Surrogate-model predictions

We ran ML-estimated r2SCAN+rVV10 on Pm-3m TmAu(110) on P63/mmc WSe2(0001) (remark: this method failed a lab check: work of separation) and found that its separation work is 1.08 J m⁻².